crystal; symmetry; functional; ΔE_f [eV atom⁻¹]
Br4 Mg1 Na2; Cmmm; ML-r2SCAN meta-GGA; -1.8
Ca9 Cu4 Ga6 Hf8; C2/m; ML-r2SCAN meta-GGA; -0.3